This document contains no calculations or measurements, only machine-learned estimates of what each named method would give. Some random noise has been added.

The binding energy (separated minus paired, all defects neutral) obtained with ML-estimated HSE06 for Y at a site normally held by Ge directly beside Sn occupying one Ge site in SiGe, ordered as zinc blende (the real alloy is random) is about -0.1 eV.
When Be occupying one Ge site where ErAs meets Ge(110) (remark: an idealized interface) is treated with ML-estimated r2SCAN, the dopant segregation energy (positive if the dopant prefers the semiconductor interior to every interface site) is about -1.6 eV.
Here the capture energy (drop in energy on adding one neutral interstitial to the neutral cluster) for a monovacancy with three C substituted in its first shell in Si after capturing the vanadium interstitial is given by ML-estimated HSE06 as 3.82 eV.
Our ML-estimated r2SCAN estimate of the relaxed separation energy per unit area for the In(101)-on-Sr-ended cubic perovskite-type SrVO3(001) interface carrying an amount of B equivalent to 0.88 ML (remark: not checked against measurements) is 0.8 J/m².
Result for In(101) in contact with NiSi(011) (MnP structure) across an interface containing 6.0 atoms/nm² of B (remark: this method has passed no lab check, and failed one on pairs that react), ML-estimated r2SCAN+rVV10 level, relaxed interfacial work of separation: about 1.4 J/m².
Within ML-estimated HSE06, the neutral-pair binding energy (positive when the pair is more stable than its separate neutral parts) for a single Pt adatom next to substitutional P on the Mo site in monolayer MoS2 comes to 3.84 eV.
For a system consisting of a complex of one Ga atom in place of a host Hf atom and a single O vacancy at nearest-neighbour separation in hafnon, HfSiO4, the ML-estimated HSE06 binding energy (energy released when two neutral defects form a neutral pair) is 4.4 eV.
Note that the ML-estimated r2SCAN relaxed separation work (lower of the values for leaving the impurity on the film or on the substrate) for Mg(0001) on FeB-type TiB(210) with an amount of B equivalent to 0.56 ML trapped beneath the film (remark: not checked against measurements) is about 2.48 J/m2.
The ML-estimated r2SCAN prediction for the segregation energy of the Mn interstitial at the interface between Y2Au and Si(110) (remark: an idealized interface) is -1.98 eV.
The table lists the ML-estimated HSE06 binding energy (neutral pair relative to its separate neutral parts, positive if bound) for the first-neighbour pair formed by substitutional Se and La substituting for Ge in germanium as about 2.7 eV.
Within ML-estimated r2SCAN+rVV10, the interfacial work of separation (both surfaces relaxed, impurity retained by the one that binds it more strongly) for the TiN(001)/CrB-type VB(101) junction incorporating Cl at a dose of 7.4e14 cm^-2 (remark: this method has passed no lab check, and failed one on pairs that react) comes to about 0.7 J/m2.
When the dopant-decorated vacancy GaNV in germanium is treated with ML-estimated HSE06, the total binding energy (energy released on assembling the neutral cluster from isolated neutral defects) is 2.04 eV.
The ML-estimated HSE06 data give the binding energy (neutral pair relative to its separate neutral parts, positive if bound) for Mo on the Ga sublattice immediately neighbouring Fe at an interstitial site in zinc-blende GaAs as 1.9 eV.
For the 1NN complex of the F_i defect with a single Cd atom replacing Ga in wurtzite GaN, the pairing energy (isolated neutral defects minus neutral pair, positive if bound) expected from ML-estimated HSE06 is about 1.28 eV.
